# ML estimates (not simulated directly)

Q: What does ML-r2SCAN+rVV10 with HSE06 band edges give for orthorhombic Sr3GeO(100) on a cubic Rb2TeCl6(111) substrate, fit 2?
A: The valence offset (film less substrate) is 2.60 eV.

Q: What does ML-r2SCAN, quasi-harmonic to first order give for ordered SrGe1.5Si0.5 (Fmmm)?
A: The mean linear thermal expansion at 300 K by r2SCAN is 19.0 10⁻⁶/K.

Task: estimate the ML-r2SCAN result for barium carbodiimide (Pnma).
Answer: static dielectric constant 9.1

Q: What does ML-HSE06 on a learned potential's paths give for selenium diffusing interstitially in Cd4OSe3 (P-43m) (path: the easiest)?
A: The migration barrier is 0.52 eV.

Task: estimate the ML-r2SCAN result for YIr3B(100) (Pc).
Answer: surface energy 2.26 J/m²

Task: estimate the ML-HSE06 result for the (101) surface of YLiOTe (P4/nmm) (from the bulk band edges).
Answer: ionization energy 4.34 eV

Q: What does ML-r2SCAN give for Mg6In2Bi (P42nm)?
A: The bulk modulus is 41.7 GPa.

Q: What does ML-r2SCAN+rVV10 give for Y4Se3S (I4/mmm)?
A: The shear modulus is 41.0 GPa.

Task: estimate the ML-GW (G0W0 from r2SCAN) result for SrY2O4 (Pnma).
Answer: predicted band gap 6.13 eV

Q: What does ML-r2SCAN+rVV10 give for Cu(001) on top of ZrSi(111) (remark: this method failed a lab check)?
A: The work of separation is 3.03 J/m².

Task: estimate the ML-r2SCAN+rVV10 result for Sr5TaInCl2O8 (Fm-3m).
Answer: bulk modulus 89 GPa

Task: estimate the ML model of a learned potential result for amorphous As40Sb60.
Answer: density 5.68 g/cm³

Task: estimate the ML-r2SCAN result for Hf2MnZn3 (P63/mmc).
Answer: phonon-limited resistivity at 300 K 65 μΩ cm

Q: What does ML-r2SCAN+rVV10 with HSE06 band edges give for the Ge(P) defect in Ba2In5P5 (Pnma) (remark: further charges may be stable)?
A: The transition level above valence band (0/-1) is 0.02 eV.

Task: estimate the ML-HSE06 result for Ba2PtF8(010) (C2/m) (from the bulk band edges).
Answer: ionization energy 8.27 eV

Task: estimate the ML-r2SCAN result for BiAs7Pd8 (P2_1/m).
Answer: predicted band gap 0.00 eV

Task: estimate the ML-r2SCAN result for a-SiO2–Al2O3–Ta2O5 (89.5 mol% SiO2, 8.8 mol% Al2O3, 1.7 mol% Ta2O5) (remark: a learned potential made the glass).
Answer: formation energy -2.93 eV/atom

Q: What does ML-r2SCAN give for MoMnC (P2_1/c)?
A: The predicted band gap is 0.00 eV.

Q: What does ML-r2SCAN give for crystalline HfCd on amorphous ZrO2 (remark: a learned potential made the glass)?
A: The unrelaxed work of separation is 3.30 J/m².

Task: estimate the ML-r2SCAN+U+rVV10 result for ferrous hydride (C2/m) (remark: without LO-TO splitting).
Answer: highest zone-center phonon 1804 cm⁻¹

Q: What does ML-r2SCAN give for Rb2MgMo2O8·2H2O (P-1) (remark: without LO-TO splitting)?
A: The highest zone-center phonon is 3542 cm⁻¹.

Task: estimate the ML-r2SCAN+rVV10 result for a-C66H34 (2.154 g/cc) (remark: a learned potential made the glass).
Answer: Young's modulus 228 GPa

Q: What does ML-r2SCAN give for Ca4FeGa3 (P4/mmm)?
A: The plasma frequency is 4.55 eV.

Q: What does ML-r2SCAN give for a-In2O3-ZnO-Ga2O3 (molar ratio 31.6:49.6:18.8) (remark: a learned potential made the glass)?
A: The static dielectric constant is 14.1.